{"compound": "silver chromium tin sulfide (AgCrSnS4)", "space_group": "Imma", "method": "ML-r²SCAN", "Poisson's coefficient ν": 0.328}
{"compound": "intermetallic SrRuPb3", "space_group": "I4mm", "method": "ML-r²SCAN", "Poisson's coefficient ν": 0.377}
{"compound": "Sn5Rh3", "space_group": "P4/mmm", "method": "ML-r²SCAN", "Poisson's coefficient ν": 0.339}
{"compound": "Sr5CaRu3H18", "space_group": "I-4m2", "method": "ML-r²SCAN", "Poisson's coefficient ν": 0.239}
{"compound": "Ca5Al2Sn", "space_group": "I4/mcm", "method": "ML-r²SCAN", "Poisson's coefficient ν": 0.257}
{"compound": "Ge3MoN4", "space_group": "Pm", "method": "ML-r²SCAN", "Poisson's coefficient ν": 0.218}
{"compound": "intermetallic Sr2CaFe6", "space_group": "P6/mmm", "method": "ML-r²SCAN", "Poisson's coefficient ν": 0.266}
{"compound": "ordered BaTe0.8S0.2", "space_group": "Immm", "method": "ML-r²SCAN+rVV10", "Poisson's coefficient ν": 0.260}
{"compound": "zirconium silicide (Zr5Si4)", "space_group": "C2/m", "method": "ML-r²SCAN", "Poisson's coefficient ν": 0.231}
{"compound": "scandium palladium gallium germanide (Sc3PdGa3Ge2)", "space_group": "P-62m", "method": "ML-r²SCAN", "Poisson's coefficient ν": 0.299}
{"compound": "ZrSi3Ni12O20", "space_group": "C2/m", "method": "ML-r²SCAN+U", "Poisson's coefficient ν": 0.293}
{"compound": "PtNb6Au", "space_group": "P4/mmm", "method": "ML-r²SCAN", "Poisson's coefficient ν": 0.331}
{"compound": "MgPdNb4", "space_group": "F-43m", "method": "ML-r²SCAN", "Poisson's coefficient ν": 0.352}
{"compound": "gadolinium cobalt germanide (GdCoGe)", "space_group": "P4/nmm", "method": "ML-r²SCAN", "Poisson's coefficient ν": 0.241}
{"compound": "SrTaSbO6", "space_group": "P-31c", "method": "ML-r²SCAN", "Poisson's coefficient ν": 0.302}
{"compound": "zirconium phosphide (Zr2P)", "space_group": "P-62m", "method": "ML-r²SCAN", "Poisson's coefficient ν": 0.280}
{"compound": "intermetallic LaNiAl", "space_group": "P-62m", "method": "ML-r²SCAN", "Poisson's coefficient ν": 0.318}
{"compound": "intermetallic V4Ag5Al", "space_group": "P4/mmm", "method": "ML-r²SCAN", "Poisson's coefficient ν": 0.324}
{"compound": "Ba2CaGa2As4", "space_group": "C2/m", "method": "ML-r²SCAN+rVV10", "Poisson's coefficient ν": 0.252}
{"compound": "TiAl4In3GaAg3Pt4", "space_group": "Amm2", "method": "ML-r²SCAN", "Poisson's coefficient ν": 0.326}
{"compound": "intermetallic La2PdPt3Zn4", "space_group": "P-4m2", "method": "ML-r²SCAN", "Poisson's coefficient ν": 0.408}
{"compound": "Mg2FeO3Br", "space_group": "P4/nmm", "method": "ML-r²SCAN+U+rVV10", "Poisson's coefficient ν": 0.236}
{"compound": "strontium lanthanum manganese oxide (SrLa2Mn2O7)", "space_group": "I4mm", "method": "ML-r²SCAN+U", "Poisson's coefficient ν": 0.283}
{"compound": "Ca4Ge4S11", "space_group": "P-4", "method": "ML-r²SCAN", "Poisson's coefficient ν": 0.299}